Calculated results with some random noise added

| formula | space group | system | theory | remark | result |
|---|---|---|---|---|---|
| zinc-blende AlAs | - | migration of the N(As)–V(As) pair, q = +1 | approximate r2SCAN | - | three-dimensional migration energy 2.73 eV |
| alpha-quartz GeO₂ | P3₁21 | H–F defect pair (Hᵢ–F(O)) | approximate HSE06 | - | (2+/0) defect level above the top of the valence band 3.46 eV |
| zinc-blende ZnSe | F-43m | In–Cl defect pair (In(Zn)–Cl(Se)) | approximate HSE06 | - | binding energy E_b (E_F at the CBM, > 0 is attractive) 0.68 eV |
| α-Al2O3 | R-3c | Cl on O's site next to La on Al's site | approximate HSE06 | - | binding energy E_b (Cl(O)• + La(Al)• ⇌ (Cl(O)–La(Al))••, > 0 is attractive) 0.03 eV |
| ZrSiO₄ | I4₁/amd | substitutional Al impurity at the Si site | approximate HSE06 | - | (+/0) defect level above the top of the valence band 0.04 eV |
| 2H-WSe2 | P63/mmc | Cl on Se's site next to Cl on Se's site | approximate HSE06 | - | binding energy E_b (E_F at the CBM, > 0 is attractive) 0.34 eV |
| zinc-blende GaAs | F-43m | In on Ga's site next to S on As's site | approximate HSE06 | - | binding energy E_b (neutral defects, > 0 is attractive) -0.08 eV |
| MgO | Fm-3m | N–Al defect pair (N(O)–Al(Mg)) | approximate HSE06 | - | (2+/+) defect level above the top of the valence band 0.45 eV |
| ZrHfO₄ | Pc | N–La defect pair (N(O)–La(Hf)), an ordered alloy | approximate HSE06 | - | (0/2-) defect level above the top of the valence band 2.08 eV |
| β-Ga₂O₃ | C2/m | Ga–Al defect pair (Gaᵢ–Al(Ga)) | approximate HSE06 | - | (3+/+) defect level below the bottom of the conduction band 0.61 eV |
| diamond cubic Si | - | Ni–B defect pair (Niᵢ–B(Si)) | approximate HSE06 | - | binding energy E_b (B(Si)′ + Niᵢ× + h⁺ ⇌ (B(Si)–Niᵢ)×, > 0 is attractive) 0.78 eV |
| SiO2 | P3221 | Au migration by the interstitial mechanism, α-quartz, charge +1 | approximate r2SCAN | - | [0 0 1] migration barrier 0.48 eV |
| HfO2 | Pca21 | interstitial H next to interstitial H | approximate HSE06 | - | binding energy E_b (Hᵢ′ + Hᵢ′ ⇌ (Hᵢ–Hᵢ)′′, > 0 is attractive) 0.12 eV |
| A-La₂O₃ | - | O–Al defect pair (Oᵢ–Al(La)) | approximate HSE06 | - | binding energy E_b (neutral defects, > 0 is attractive) 0.04 eV |
| ZnGaInO₄ | P2/m | Sn–Al defect pair (Sn(Ga)–Al(Zn)), an ordered alloy | approximate HSE06 | - | binding energy E_b (neutral defects, > 0 is attractive) -0.07 eV |
| zinc-blende ZnTe | - | interstitial Ru (Ruᵢ) diffusion, q = 0, unpaired electrons: 2 | approximate r2SCAN | The search reached its limit of time before it had tried every likely hop, so a lower path is likelier than usual | three-dimensional migration energy 0.97 eV |
| cuprite (Cu₂O) | - | vacancy–Zn defect pair (V(O)–Zn(Cu)) | approximate HSE06 | - | (+/0) defect level below the bottom of the conduction band 0.85 eV |
| wurtzite ZnO | - | In–F defect pair (In(Zn)–F(O)) | approximate HSE06 | - | binding energy E_b (F(O)• + In(Zn)• + 2 e⁻ ⇌ (F(O)–In(Zn))×, > 0 is attractive) -0.66 eV |
| BN | F-43m | Mg on B's site next to interstitial H | approximate HSE06 | - | binding energy E_b (Mg(B)× + Hᵢ• ⇌ (Mg(B)–Hᵢ)•, > 0 is attractive) 1.15 eV |
| ordered zinc-blende SiGe | - | interstitial Be (Beᵢ) diffusion, q = +2 | approximate HSE06 | - | three-dimensional migration energy 0.39 eV |
| wurtzite AlN | P6₃mc | vacancy–Be defect pair (V(N)–Be(Al)) | approximate HSE06 | - | (2+/+) defect level above the top of the valence band 2.44 eV |
| CaF₂ | Fm-3m | F–Y defect pair (Fᵢ–Y(Ca)) | approximate HSE06 | - | binding energy E_b (Y(Ca)• + Fᵢ× ⇌ (Y(Ca)–Fᵢ)•, > 0 is attractive) -0.21 eV |
| wurtzite BeO | P6₃mc | Li–Li defect pair (Li(Be)–Li(Be)) | approximate HSE06 | - | binding energy E_b (Li(Be)× + Li(Be)• ⇌ (Li(Be)–Li(Be))•, > 0 is attractive) 0.26 eV |
| monoclinic ZrO₂ | - | Hf–F defect pair (Hf(Zr)–F(O)) | approximate HSE06 | - | binding energy E_b (F(O)• + Hf(Zr)× ⇌ (F(O)–Hf(Zr))•, > 0 is attractive) 0.39 eV |